According to ML-DFT (r2SCAN), a neutral vacant strontium site (Va_{Sr}) in Sr₃Cu₂Zn₇ (space group R3̄m) (Sr-rich chemical potentials) has a formation energy E_f of 1.60 eV. According to ML-DFT (PBEsol), a neutral vacant nickel site (Va_{Ni}) in V₂NiN (space group P6₃/mmc) (Ni-rich chemical potentials) has a formation energy E_f of 1.44 eV. According to ML-r²SCAN+rVV10, a neutral vacant selenium site (Va_{Se}) in Y₂ZnSe₄ (space group Fd3̄m) (Se-rich chemical potentials) has a formation energy E_f of 3.39 eV. At the ML-DFT (r2SCAN) level, a neutral vacant magnesium site (Va_{Mg}) in Mg₂CrPd₈ (space group C2/m) (Mg-rich chemical potentials) shows a formation energy E_f of 3.01 eV. According to ML-DFT (r2SCAN), a neutral vacant oxygen site (Va_{O}) in CaPbTi₂O₆ (space group Amm2) (O-rich chemical potentials) has a formation energy E_f of 5.29 eV. At the ML-DFT (r2SCAN) level, a neutral Si vacancy in B4SiO8 (space group C2/m) (Si-rich) shows a formation energy E_f of 14.11 eV. According to ML-DFT (r2SCAN), a neutral vacant lead site (Va_{Pb}) in PbNb₂O₄ (space group Pbcm) (Pb-rich chemical potentials) has a formation energy E_f of 0.47 eV. At the ML-DFT (r2SCAN) level, a neutral vacant oxygen site (Va_{O}) in Ca₂Si₂O₅(OH)₂·H₂O (space group Fdd2) (O-rich chemical potentials) shows a formation energy E_f of 4.27 eV. At the ML-DFT (r2SCAN) level, a neutral vacant zinc site (Va_{Zn}) in Hg₂Cd₂ZnTe₅ (space group I4̄m2) (Zn-rich chemical potentials) shows a formation energy E_f of 2.17 eV. At the ML-DFT (r2SCAN) level, a neutral Ti vacancy in Ti3AlN (space group Pm-3m) (Ti-rich) shows a formation energy E_f of 1.52 eV. According to ML-r²SCAN+rVV10, a neutral vacant sulfur site (Va_{S}) in Mg₂ZnCd₃Te₃S₃ (space group Pmmm) (S-rich chemical potentials) has a formation energy E_f of 3.51 eV. At the ML-DFT (r2SCAN) level, a neutral vacant iron site (Va_{Fe}) in FeZr (space group P4/mmm) (Fe-rich chemical potentials) shows a formation energy E_f of 0.96 eV.